A fitted model's guesses for known or invented materials (not calculations):

When the Ni3FeSr5F18 (001) surface (space group Immm) is calculated with ML-r²SCAN+U, the γ_surf is 0.7 J/m^2.
We ran ML-r²SCAN on the Co3Si (0001) surface (space group P63/mmc) and found that its γ_surf is 1.9 J/m^2.
We ran ML-r²SCAN+U on the Sr2SeTeO6 (11-2) surface (space group P21/c) and found that its γ_surf is 0.4 J/m^2.
We ran ML-r²SCAN+rVV10 on the SnNa2BaSe2S2 (10-1) surface (space group P2) and found that its γ_surf is 0.4 J/m^2.
When the Rh4Ti3B (11-26) surface (space group R-3m) is calculated with ML-r²SCAN, the γ_surf is 2.0 J/m^2.
When the (10-1) surface of Y4Np2TeH6Se2S3 (space group C2) is calculated with ML-r²SCAN, the γ_surf is 0.7 J/m^2.
We ran ML-r²SCAN on the (101) surface of Ca2FeAl (space group P4/mmm) and found that its γ_surf is 0.7 J/m^2.
We ran ML-r²SCAN on the Ga6Mg5 (10-11) surface (space group R-3c) and found that its γ_surf is 0.7 J/m^2.
When the IrLa2B3 (01-12) surface (space group R-3m) is calculated with ML-r²SCAN, the γ_surf is 1.0 J/m^2.
When the Zr5Ni (30-32) surface (space group P-62m) is calculated with ML-r²SCAN, the γ_surf is 1.8 J/m^2.
When the (110) surface of Mg3Ga8CoAg4 (space group Ama2) is calculated with ML-r²SCAN, the γ_surf is 0.8 J/m^2.
When the BeBaO2 (11-26) surface (space group R-3m) is calculated with ML-r²SCAN, the γ_surf is 0.6 J/m^2.
We ran ML-r²SCAN on the hafnium disilicide (100) surface (space group I4/mmm) and found that its γ_surf is 1.5 J/m^2.
We ran ML-r²SCAN on the (310) surface of Cr3Ge (space group Pm-3n) and found that its γ_surf is 1.7 J/m^2.
We ran ML-r²SCAN+rVV10 on the (011) surface of GeC6P2H18Cl4 (space group P21/c) and found that its γ_surf is 0.1 J/m^2.
When the Ge2ZnAl (102) surface (space group P4/mmm) is calculated with ML-r²SCAN+rVV10, the γ_surf is 0.7 J/m^2.